Learned estimates of DFT results for materials that may not exist

ZrZnCoNi6 (P21/m) by ML-r2SCAN → shear modulus 80 GPa
tetragonal Re2CuGa8 (P4/mmm) by ML-r2SCAN → shear modulus 57 GPa
NbMnIr2 (P4/mmm) by ML-r2SCAN → shear modulus 118 GPa
orthorhombic Mn2Pd5Al (Ama2) by ML-r2SCAN → shear modulus 57 GPa